At the ML-r²SCAN+U level, orthorhombic La3MoO7 in P2_12_12_1 shows a vibrational free energy (600 K) of -79 meV/atom.
According to ML-DFT-r2SCAN, BaRu2Os5F22 in P321 has a distance to the next valence band of its spin of 0.007 eV.